Predictions of a model fitted to DFT for known or invented materials.

According to ML-r2SCAN, GdTiRhFe (space group F-43m) has an unscreened free-electron (Drude) plasma energy of 3.51 eV.